Q: What does ML-r2SCAN+rVV10 give for amorphous 55.8HfO₂–21.2Al₂O₃–23SiO₂ (mol%) (remark: a learned potential made the glass)?
A: The formation energy is -3.4 eV/atom.

Task: estimate the ML-r2SCAN+rVV10 result for amorphous Y56Hf44 oxide (remark: a learned potential made the glass).
Answer: formation energy -3.8 eV/atom

Q: What does ML-r2SCAN+rVV10 give for glassy Ag2As55S43 (remark: a learned potential made the glass)?
A: The formation energy is 0.0 eV/atom.

Q: What does ML-r2SCAN+rVV10 give for amorphous Si68B22Zr6Al4 oxynitride with 40% N (remark: a learned potential made the glass)?
A: The formation energy is -2.1 eV/atom.

Task: estimate the ML-r2SCAN+rVV10 result for glassy Zr0.54La0.24Y0.22O1.77 (remark: a learned potential made the glass).
Answer: formation energy -3.8 eV/atom

Task: estimate the ML-r2SCAN+rVV10 result for glassy C34H57O5Si4 (mass density 1.916 g cm⁻³) (remark: a learned potential made the glass).
Answer: formation energy -0.3 eV/atom

Task: estimate the ML-r2SCAN+rVV10 result for glassy B52H11Ta37 (mass density 2.596 g cm⁻³) (remark: a learned potential made the glass).
Answer: formation energy -0.1 eV/atom

Task: estimate the ML-r2SCAN+rVV10 result for amorphous As6Te60Se34 (remark: a learned potential made the glass).
Answer: formation energy 0.1 eV/atom

Q: What does ML-r2SCAN give for amorphous Ni76B18Ti6 (remark: a learned potential made the glass)?
A: The formation energy is -0.1 eV/atom.

Q: What does ML-r2SCAN+rVV10 give for amorphous Hf54Y36Al10 oxide (remark: a learned potential made the glass)?
A: The formation energy is -3.8 eV/atom.

Q: What does ML-r2SCAN+rVV10 give for glassy Ta0.92Ti0.08OxNy (N/(N+O) = 0.05) (remark: a learned potential made the glass)?
A: The formation energy is -3.0 eV/atom.

Task: estimate the ML-r2SCAN+rVV10 result for glassy La29Te71 (remark: a learned potential made the glass).
Answer: formation energy -1.0 eV/atom

Task: estimate the ML-r2SCAN+rVV10 result for glassy B0.47Si0.3Al0.23O1.65 (remark: a learned potential made the glass).
Answer: formation energy -2.8 eV/atom

Task: estimate the ML-r2SCAN+rVV10 result for glassy Ge23Sb33Se7Te37 (remark: a learned potential made the glass).
Answer: formation energy 0.0 eV/atom

Q: What does ML-r2SCAN+rVV10 give for glassy Zr0.5Al0.25La0.18Si0.07O1.785 (remark: a learned potential made the glass)?
A: The formation energy is -3.5 eV/atom.

Task: estimate the ML-r2SCAN+rVV10 result for glassy Al0.74Ba0.17P0.09O1.505 (remark: a learned potential made the glass).
Answer: formation energy -3.2 eV/atom

Q: What does ML-r2SCAN+rVV10 give for amorphous Ti61Ta22La17 oxide (remark: a learned potential made the glass)?
A: The formation energy is -3.3 eV/atom.

Q: What does ML-r2SCAN+rVV10 give for glassy N0.46C0.28B0.18Si0.08 (mass density 2.803 g cm⁻³) (remark: a learned potential made the glass)?
A: The formation energy is -0.6 eV/atom.

Q: What does ML-r2SCAN+rVV10 give for amorphous Si81H19 at 2.139 g/cm³ (remark: a learned potential made the glass)?
A: The formation energy is 0.2 eV/atom.

Q: What does ML-r2SCAN+rVV10 give for amorphous Ge36Si30S34 (remark: a learned potential made the glass)?
A: The formation energy is -0.1 eV/atom.

Task: estimate the ML-r2SCAN+rVV10 result for melt-quenched amorphous Mo33Nb67 (mass density 2.675 g cm⁻³) (remark: a learned potential made the glass).
Answer: formation energy 0.3 eV/atom

Q: What does ML-r2SCAN+rVV10 give for amorphous Y84Ca16 oxynitride with 37% N (remark: a learned potential made the glass)?
A: The formation energy is -2.8 eV/atom.

Task: estimate the ML-r2SCAN result for amorphous Sc73Fe8Zr19 (remark: a learned potential made the glass).
Answer: formation energy 0.1 eV/atom

Q: What does ML-r2SCAN+rVV10 give for amorphous Al50Zr34Si16 oxide (remark: a learned potential made the glass)?
A: The formation energy is -3.3 eV/atom.

Q: What does ML-r2SCAN+rVV10 give for glassy Sn0.29Al0.29Zn0.23Zr0.19O1.625 (remark: a learned potential made the glass)?
A: The formation energy is -2.5 eV/atom.

Task: estimate the ML-r2SCAN+rVV10 result for amorphous Ge41Si28Sb3Se28 (remark: a learned potential made the glass).
Answer: formation energy 0.0 eV/atom

Q: What does ML-r2SCAN+rVV10 give for amorphous 78.8SiO₂–17K₂O–4.2P₂O₅ (mol%) (remark: a learned potential made the glass)?
A: The formation energy is -2.8 eV/atom.

Task: estimate the ML-r2SCAN result for amorphous Fe83B12Nb5 (remark: a learned potential made the glass).
Answer: formation energy 0.1 eV/atom

Q: What does ML-r2SCAN+rVV10 give for amorphous Si92Ca8 oxynitride with 43% N (remark: a learned potential made the glass)?
A: The formation energy is -2.1 eV/atom.

Task: estimate the ML-r2SCAN+rVV10 result for glassy Ge24In29Te47 (remark: a learned potential made the glass).
Answer: formation energy -0.2 eV/atom

Q: What does ML-r2SCAN+rVV10 give for amorphous Ge34Sb14S24Te28 (remark: a learned potential made the glass)?
A: The formation energy is 0.0 eV/atom.

Task: estimate the ML-r2SCAN+rVV10 result for amorphous C89Zr11 oxide (remark: a learned potential made the glass).
Answer: formation energy -2.3 eV/atom